# Output of a DFT surrogate for real and hypothetical materials (not calculations)

Y6Ge4O17 (#13), (001) face by ML-DFT (r2SCAN) => surface energy 1.16 J m-2